Rough figures, taken from calculations and perturbed at random.

As for Fm-3m CaS(100) on a P2_1/c Pb2O3(10-1) substrate, the conduction band offset Ec(CaS) − Ec(Pb2O3) with approximate r2SCAN+rVV10 with HSE06 band edges comes out at about 1.9 eV.
Approximate HSE06 binding energy for neutral pair from neutral constituents (positive means attraction) for the complex formed by F replacing C and a vacant C site in 4H-SiC: 2.02 eV.
The approximate r2SCAN (Ansatz, on VASP's structure, k points: 4, spin orbit: False) prediction for the energy change on segregation from the bulk of In-doped a-Ti0.33(Si,Ge)0.67/Si0.5Ge0.5 contact sample 4 (dopant on Si site 1, plane 2, coordination: 1 Ge + 3 Si) is -0.91 eV.
With the approximate HSE06 functional, the binding energy for neutral pair from neutral constituents (positive means attraction) for the complex formed by F replacing O and Mo replacing In in bixbyite In2O3 works out to -0.3 eV.
The approximate r2SCAN+rVV10 rigid work of separation for ML PtSe2 in contact with NbS2 is 0.43 J m-2.
Estimated E_seg (from bulk Si) for Se substituting for Ge or Si at the Si/Si0.75Ge0.25(001) interface (0.83×10¹⁴ per cm²) (remark: the alloy is an ordered stand-in) (approximate r²SCAN): about -0.02 eV.
Turning to a crystalline W3TaN4/a-HfSiO4 gate stack, interfacial oxygen 2 nm⁻² (remark: a learned potential made the glass), the approximate r²SCAN unrelaxed work of adhesion amounts to 0.99 J m-2.
We report the approximate r²SCAN segregation energy at the most favourable site for S in the Ir matrix (T = 650 K) as about -1.8 eV.
At the approximate PBE0 level, the binding energy for Cl_O^{1+} + S_O^{4+} → (Cl_O–S_O)^{5+} (positive means attraction) for the complex formed by Cl replacing O and S replacing O in β-Ga2O3 (C2/m) (remark: Cl_O–S_O(+5) may not be converged; S_O(+4) may not be converged; the host may rearrange around S_O(+4)) is -0.75 eV.
Within approximate r2SCAN+rVV10 with HSE06 band edges, the conduction band offset Ec(WS2) − Ec(HgI2) for a WS2/HgI2 van der Waals heterostructure comes to 0.42 eV.
Q: What is the approximate HSE06 + SOC valence band offset Ev(InP0.625Sb0.375) − Ev(InAs) for InP0.625Sb0.375/InAs on InAs(001)? A: 0.4 eV.
The predicted metastable (1+/2+) thermodynamic transition level above the valence band edge for B on C's site next to F on C's site in 4H-SiC (P63mc), using approximate r²SCAN, is about 1.12 eV.
The approximate HSE06 functional places the E_seg (from bulk Si) for Be in place of Si at the interface of GaP on Si(001) (1.69×10¹⁴ per cm²) at about -1.14 eV.
As for the complex formed by substitutional Mg and the C self-interstitial in cubic diamond (C) (remark: Mg_C–C_i(0) has rearranged away from the named sites), the binding energy for neutral pair from neutral constituents (positive means attraction) with approximate HSE06 comes out at about 4.9 eV.
Going by approximate r2SCAN with HSE06 band edges, the p-SBH for the LaPd5–GaN(10-10) interface (remark: this method failed its lab check) should be 2.00 eV.
For a system consisting of migration of the Cu_Ta–Va_Ta pair in bcc Ta, the approximate r²SCAN peak energy of the highest guest-atom jump is 1.14 eV.
